Estimated by a model fitted to DFT

[estimated DFT (r2SCAN)] corundum aluminum(III) oxide, vacancy-mediated tantalum diffusion on the aluminum sublattice, charge state -3: migration barrier = 2.7 eV